# Learned estimates of DFT results for real and hypothetical materials (not calculations)

CeOF2 (Pca21, No. 29)
functional: ML-r2SCAN+rVV10
m_dh*: 7.5 m₀